Approximate values: calculated results with some random noise added.

In approximate r2SCAN (Ansatz, on VASP's structure, k points: 4), the shift of the electron barrier associated with Se in a void of the film (site 1, with 1 Ti, 4 Ge and 4 Si as neighbours) at a contact of amorphous Ti0.50(Si,Ge)0.50 on Si0.5Ge0.5, sample 3 is about 0.2 eV.
If you need the hole barrier from the lower sheet into the upper for a LaOBr/WSe2 van der Waals heterostructure (remark: this method failed a lab check: barrier for holes), approximate r2SCAN+rVV10 with HSE06 band edges gives 2.74 eV.
Entry for MgS0.375Se0.625/Hg0.5625Cd0.1875Mg0.25S0.9375Se0.0625 on InP(001): approximate HSE06 + spin-orbit coupling electron barrier from the first layer into the second = -1.5 eV.
The approximate r2SCAN+rVV10 with HSE06 band edges functional places the hole barrier from the lower sheet into the upper for a MoSTe/W0.75Mo0.25S2 van der Waals heterostructure (remark: this method failed a lab check: barrier for holes) at about -0.8 eV.
The predicted migration barrier (in all three dimensions) for vanadium hopping between interstitial positions in rock-salt MgO (Fm-3m, +2 charge state, unpaired electrons: 3) (remark: In r2SCAN a form with the displaced host atom further from the guest, or the host further rearranged, lies up to 0.2 eV below the lowest compact form), using approximate hybrid DFT (HSE06), is 1.43 eV.
System: Cu hopping between interstitial positions in zircon-type HfSiO4 (I41/amd, +1 charge state); functional: approximate hybrid DFT (HSE06); migration barrier (along [0 0 1]): about 0.25 eV.
In this work, the hole barrier for PtAl2 on top of InGaP2(001) (remark: this method failed its lab check) at the approximate r2SCAN with HSE06 band edges level is about 0.71 eV.
In the case of B in place of Ge or Si at the interface of Si on Si0.75Ge0.25(001) (0.83×10¹⁴ per cm²) (remark: the alloy is an ordered stand-in), the segregation energy (from the interior of Si0.75Ge0.25) from approximate DFT (r2SCAN) is -0.05 eV.
